Surrogate-model predictions

wurtzite ZnO (space group P63mc), complex of Al replacing a Zn atom and an extra, interstitial Zn atom
functional: estimated HSE06
remark: shallow levels aren't counted
transition level below conduction band (+3/+1): 0.19 eV